Estimates, from a fitted model

Columns: ML-estimated elastic constant c11 [GPa]; ML-estimated average volume per atom [Å³ per atom]; ML-estimated Debye temperature Θ_D [kelvins]
V0.09Ru0.91: 507 13.65 490
RbPdCl3: 24.9 26.7 170
Mo5SiH2: 433 11.78 490
Dy0.9Er0.1VO4: 241 13.40 420
EuTi0.95Ta0.05O3: 318 12.04 530
Li2Ce2Tm2O7: 217 13.01 410
Cs5H11Cu3: 22.4 21.1 160
Be2Ru0.08C0.92: 466 7.20 1300
BaCd3F8: 132 14.34 300
SrLi0.96Na0.04F3: 128 11.81 470
Tb2Nd6Ge6H2O23: 211 13.13 420
Dy2Pt2O7: 358 11.98 400
SrAg4.9Au0.1: 92 21.3 220
Mo0.05O6Rh2W0.95: 293 10.75 450
Mn0.82GaCo2.18: 222 11.99 370
Ca3.76Mn0.24Al6WO16: 116 14.91 470
Mn3Al2(GeO4)3: 286 10.37 610
YAs12Ru4: 225 17.92 360
EuI3: 31.7 39.8 120
Mg1.01Fe0.06Ga1.94O4: 251 10.25 620
Al0.8Co6.32W0.836As0.044: 275 11.57 450
HgS0.15Se0.85: 73 27.2 140
Co23Ge6: 255 11.49 380
MoC: 618 10.25 760